- RbTlSO₄ (I4̄): ML-r²SCAN+rVV10 shifted to the HSE06 gap optical absorption edge at 1 μm⁻¹ (direct transitions only) 5.59 eV
- LiLu₄CrO₈ (P1̄): ML-r²SCAN+U shifted to the HSE06 gap optical absorption edge at 1 μm⁻¹ (direct transitions only) 4.97 eV
- MgCrGe₉Sb₁₂O₄₀ (C2/m): ML-r²SCAN shifted to the HSE06 gap optical absorption edge at 1 μm⁻¹ (direct transitions only) 3.25 eV
- Cs₃IBr₂ (P3̄m1): ML-r²SCAN shifted to the HSE06 gap + SOC optical absorption edge at 1 μm⁻¹ (direct transitions only) 4.78 eV
- C₉H₉BAs₆O₃ (P6₃/m): ML-r²SCAN+rVV10 shifted to the HSE06 gap optical absorption edge at 1 μm⁻¹ (direct transitions only) 2.78 eV
- SrZrV2O8 (C2/m): ML-r²SCAN shifted to the HSE06 gap optical absorption edge at 1 μm⁻¹ (direct transitions only) 4.82 eV
- Rb₂BaCeO₄ (P2/m): ML-r²SCAN shifted to the HSE06 gap optical absorption edge at 1 μm⁻¹ (direct transitions only) 4.12 eV
- NiGeV₄O₁₂ (C2): ML-r²SCAN+U shifted to the HSE06 gap optical absorption edge at 1 μm⁻¹ (direct transitions only) 2.67 eV